| Compound | Symmetry | Theory | IP [eV] |
|---|---|---|---|
| ordered Hf0.25Zr0.75O2 (001) | P-1, triclinic | ML-DFT-PBEsol | 7.08 |
| Ga3TaO7 (011) | Cmcm, orthorhombic | ML-DFT-r2SCAN | 7.61 |